a (110)-oriented monoclinic Ge3O5 surface (space group C2/m) was studied in ML-RPBE, where its adsorption energy of H by RPBE equals 0.64 eV.
a (110)-oriented tetragonal YGa7(BF4)8 surface (space group I-42m) was studied in ML-DFT-r2SCAN, where its ionization potential equals 5.71 eV.
Within ML-r2SCAN+rVV10, glassy Sc0.53P0.32Zr0.15O1.895 (remark: a learned potential made the glass) is found to have a formation energy of -3.35 eV/atom.
NiGa on SiGe(001) was studied in ML-r2SCAN with HSE06 band edges (remark: this method failed a lab check), where its electron barrier equals 0.70 eV.
A vacant Cu site in monoclinic Cu2BeSiSe4 (space group Pc) was studied in ML-r2SCAN with HSE06 band edges (remark: further charges may be stable), where its transition level above valence band (0/-1) equals 0.08 eV.
tetragonal CaNi4O5 (space group I4/m) was studied in ML-DFT-r2SCAN, where its hole mass equals 2.15 m_e.
Within ML-r2SCAN+rVV10 with HSE06 band edges, Cd-site Pr in tetragonal CdIn2GeAs4 (space group I-42m) (remark: further charges may be stable; 4f levels left out) is found to have a transition level above valence band (+1/0) of 0.46 eV.
Within ML-r2SCAN with HSE06 band edges, a vacant Ga site in cubic Y3GaO6 (space group Ia-3) (remark: further charges may be stable) is found to have a transition level above valence band (+1/0) of 1.04 eV.
Within ML-DFT-r2SCAN, rhombohedral LuBiO3 (space group R3c) (temperature: 300) is found to have a mean lattice thermal conductivity with one isotope of each element at 300 K by the Boltzmann equation in r2SCAN of 3.4 W/(m K).
The (010) surface of Tl2MnTe3 (space group C2/m) was studied in ML-DFT-r2SCAN, where its surface energy equals 0.20 J/m².
ZrCrGa2Mo3O16 (space group R-3c) was studied in ML-r2SCAN+U, where its mean electron mass equals 12.6 electron masses.
Within ML-r2SCAN with HSE06 band edges, O-site F in triclinic Ba3Nb2O2(PO4)4 (space group P-1) (in the growth that favours it most) (remark: further charges may be stable) is found to have a formation energy with Fermi level in mid gap of -0.49 eV.
Within ML-DFT-r2SCAN, the largely disordered Ni3Zr–Al2O3 interface, interfacial oxygen 2 nm⁻² (remark: a learned potential made the glass) is found to have a unrelaxed work of separation of 3.29 J/m².
Within ML-DFT-r2SCAN, triclinic LiErW2O8 (space group P1) (remark: without LO-TO splitting) is found to have a top optical phonon of 940 cm⁻¹.
tetragonal AlSiNi4Pt2 (space group P4/mmm) was studied in ML-DFT-r2SCAN, where its bulk modulus equals 225 GPa.
glassy Al0.36Si0.3Ta0.24Ti0.1O1.94 was studied in ML-DFT-HSE06 (remark: a learned potential made the glass), where its predicted gap with tail states equals 4.57 eV.